Estimated by a model fitted to DFT

{"formula": "zinc-blende InP", "sg": "F-43m", "case": "Ga on In's site next to W on In's site", "xc": "ML-HSE06", "binding energy of the complex formed via Ga_In(0) + W_In(0) → Ga_In–W_In(0) [eV]": -0.02}